Properties predicted by machine learning for materials that may not exist:

ThMo2 (Fd-3m), (100) surface; ML-r2SCAN; WF: 3.31 eV
TiSn7O16 (Immm), Zr on Sn's site; ML-DD-RSH-CAM (remark: further charges may be stable); (+1/0) donor level above the valence band: 0.98 eV
Al1 Au2 Th1 Tl1 (P4/nmm, #129); ML-r2SCAN; G: 31.7 GPa
melt-quenched amorphous La0.91Ca0.09O0.253N0.801; ML-r²SCAN with HSE06's shift (remark: a learned potential made the glass; this method failed a lab check); predicted E_Tauc: 2.46 eV
Na1 P2 S6 Sm1 (P21/c, #14), neutral sulfur vacancy (V_S), under sulfur-rich conditions; ML-r2SCAN; E_f: 1.33 eV
cubic NaF(100) covered by cubic PbS(100); ML-r²SCAN+rVV10 (remark: this method failed a lab check); separation work: 0.33 J m⁻²
InCuSnSe3 (P-4m2); ML-HSE06; high-frequency dielectric constant ε∞: 10.3
P-4m2 Ga2AsP(100) [zincblende (110)] on Fd-3m Si(111), fit 4; ML-r²SCAN+rVV10 with HSE06 band edges; valence band offset (Ga2AsP relative to Si): -0.24 eV
melt-quenched amorphous 59ZnO–41GeO2 (mol%); ML-r²SCAN+rVV10 (remark: a learned potential made the glass); density ρ: 5.00 g/cm³
Bi1 Mn2 O6 (P-31m, #162); ML-r2SCAN; predicted energy band gap: 0.00 eV
HfIrAs (P-4m2); ML-PBEsol; G: 68 GPa
interface of Ga0.3125Al0.6875Sb with In0.3125Al0.6875As0.5Sb0.5 (substrate: In0.625Al0.375As(001)); ML-HSE06+SOC (remark: this method failed a lab check); conduction band offset (In0.3125Al0.6875As0.5Sb0.5 relative to Al0.6875Ga0.3125Sb): 0.00 eV
Be3 In2 N6 W1 (P3m1, #156); ML-r2SCAN; G: 75 GPa
(10-10) B1 Pt2 Ta1 surface (P-3m1, #164); ML-r2SCAN; surface energy: 1.80 J m⁻²
Fm-3m Mg2Ge(111) on P-3m1 Cs2PtC2(10-10); ML-r²SCAN+rVV10 with HSE06 band edges; valence band offset (Mg2Ge relative to Cs2PtC2): 0.62 eV
GdHCl (R-3m), (01-15) surface; ML-r²SCAN+rVV10; WF: 2.96 eV